## YPd$_2$Zn$_{10}$ [Fmmm], Pd–Zn exchange defect, charge: 0
ML-r2SCAN results
energy to exchange two nearby atoms: 0.10 eV

## crystalline Ni3Ir on amorphous Al2O3 with 7 O/nm² between them
ML-r2SCAN results
remark: a learned potential made the glass
unrelaxed work of separation: 1.61 J/m²